Surrogate-model predictions

Task: estimate the ML-estimated HSE06 result for the nearest-neighbour configuration of the Be_i defect and a vacant Si site in silicon (remark: shallow levels aren't counted).
Answer: 0/-1 charge-state transition energy above the VBM 0.94 eV

Task: estimate the ML-estimated HSE06 result for an empty O lattice site as a nearest neighbour of a single Fe interstitial in m-ZrO2 (remark: shallow levels aren't counted).
Answer: energy of the +3/+2 transition above the valence band top 2.96 eV

Q: What does ML-estimated HSE06 give for Ba in place of one Hf atom paired with La on the Hf site in monoclinic HfO2 (remark: shallow levels aren't counted)?
A: The transition level for 0/-1 relative to the VBM is 0.93 eV.

Task: estimate the estimated HSE06 result for Cl replacing a N atom next to Sb in place of one Al atom in wurtzite AlN (remark: shallow levels aren't counted).
Answer: transition level for +1/0 relative to the VBM 4.14 eV

Q: What does surrogate HSE06 give for O on C's site next to interstitial Be in 4H-SiC (remark: shallow levels aren't counted)?
A: The transition level above valence band (+4/+2) is 0.39 eV.

Task: estimate the estimated HSE06 result for Ba occupying one Al site as a nearest neighbour of the Zr-on-Al substitution in corundum (Al2O3) (remark: shallow levels aren't counted).
Answer: 0/-1 thermodynamic level (from VBM) 6.65 eV

Task: estimate the surrogate HSE06 result for the Cu_C-N_C complex in diamond (remark: shallow levels aren't counted).
Answer: E(-1/-2) − E_VBM 4.09 eV

Task: estimate the estimated HSE06 result for Al on Zn's site next to interstitial C in wurtzite ZnO (remark: shallow levels aren't counted).
Answer: location of ε(+2/+1) above the valence band edge 1.13 eV

Q: What does ML-HSE06 give for a complex of substitutional Zr on the Si sublattice and a Be_i interstitial in quartz (SiO2) in P3221 (remark: shallow levels aren't counted)?
A: The transition level above valence band (+2/+1) is 4.72 eV.

Q: What does ML-estimated HSE06 give for Ge on the La sublattice in the first coordination shell of Te substituting for O in hexagonal La2O3 (remark: shallow levels aren't counted)?
A: The (+3/+1) level measured from the valence band maximum is 1.69 eV.